compound & symmetry & functional & result \\
\hline
AlAs5Ba6GeN2(10-12) surface & P-62m & ML-RPBE & OOH adsorption energy (RPBE) 2.11 eV \\
Hf7O16Te(110) surface & P1 & ML-RPBE & CO adsorption energy (RPBE) -0.55 eV \\